# Predictions of a model fitted to DFT for possibly hypothetical materials

## CuNiSe₃ (C2/m, #12)
ML-r²SCAN results
estimated energy gap: 0.00 eV